Neural-network predictions for possibly hypothetical materials

We ran ML-r²SCAN+rVV10 with HSE06 band edges on the TiAl(001) [P4/mmm]/Sc$_2$Se$_3$(001) [Fddd] interface (remark: this method failed a lab check) and found that its electron barrier is 0.11 eV.
When the TaN(10$\bar{1}$0) [P$\bar{6}$m2]/AlSb(111)A [F$\bar{4}$3m] interface, lattice match 3 is calculated with ML-r²SCAN+rVV10 with HSE06 band edges (remark: this method failed a lab check), the electron barrier is 1.14 eV.
When Pnma TiB(001) on Pm-3m LaAlO3(110) is calculated with ML-r²SCAN+rVV10 with HSE06 band edges (remark: this method failed a lab check), the electron barrier is 0.65 eV.
When P42/mnm IrO2(110) on Fm-3m Ba2MgWO6(111) is calculated with ML-r²SCAN+rVV10 with HSE06 band edges (remark: this method failed a lab check), the electron barrier is 2.44 eV.
We ran ML-r²SCAN+rVV10 with HSE06 band edges on the Ta$_2$C(0001) [P$\bar{3}$m1]/ThO$_2$(111) [Fm$\bar{3}$m] interface (remark: this method failed a lab check) and found that its electron barrier is 1.71 eV.
When the NbIr(110) [P4/mmm]/SmSI(0001) [R$\bar{3}$m] interface is calculated with ML-r²SCAN+rVV10 with HSE06 band edges (remark: this method failed a lab check; 4f levels left out), the electron barrier is 0.45 eV.
We ran ML-r²SCAN+rVV10 with HSE06 band edges on Fm-3m TiC(100) on P-4m2 HgCdTe2(001) [zincblende (100)] (remark: this method failed a lab check) and found that its electron barrier is 0.10 eV.
When I4/mcm Mo2B(211) on Aea2 Si2CN4(100) is calculated with ML-r²SCAN+rVV10 with HSE06 band edges (remark: this method failed a lab check), the electron barrier is 3.04 eV.
When the CuS(0001) [P6$_3$/mmc]/GeAsSe(001) [Pnna] interface is calculated with ML-r²SCAN+rVV10 with HSE06 band edges (remark: this method failed a lab check), the electron barrier is 0.46 eV.
When Pbcn W2C(101) on P21/c Ba2Bi2O5(011) is calculated with ML-r²SCAN+rVV10 with HSE06 band edges (remark: this method failed a lab check), the electron barrier is 0.45 eV.
We ran ML-r²SCAN+rVV10 with HSE06 band edges on the W(110) [Im$\bar{3}$m]/In$_4$Se$_3$(010) [Pnnm] interface (remark: this method failed a lab check) and found that its electron barrier is 0.12 eV.
We ran ML-r²SCAN+rVV10 with HSE06 band edges on the Ni$_3$S$_2$(10$\bar{1}$1) [R32]/MgO(100) [Fm$\bar{3}$m] interface, lattice match 2 (remark: this method failed a lab check) and found that its electron barrier is 4.11 eV.
When the LaGa$_2$(10$\bar{1}$2) [P6/mmm]/InGaSb$_2$(001) [P$\bar{4}$m2] [zincblende (100)] interface is calculated with ML-r²SCAN+rVV10 with HSE06 band edges (remark: this method failed a lab check), the electron barrier is -0.04 eV.
When the MoO$_2$(001) [P4$_2$/mnm]/CuFeO$_2$(01$\bar{1}$2) [R$\bar{3}$m] interface is calculated with ML-r²SCAN+rVV10 with HSE06 band edges (remark: this method failed a lab check), the electron barrier is 0.82 eV.
When the YCu$_5$(10$\bar{1}$0) [P6/mmm]/ZrO$_2$(110) [Fm$\bar{3}$m] interface is calculated with ML-r²SCAN+rVV10 with HSE06 band edges (remark: this method failed a lab check), the electron barrier is 0.69 eV.
We ran ML-r²SCAN+rVV10 with HSE06 band edges on the MoO$_2$(001) [P4$_2$/mnm]/SrNb$_4$O$_{11}$(10$\bar{1}$2) [P6$_3$22] interface (remark: this method failed a lab check) and found that its electron barrier is 0.85 eV.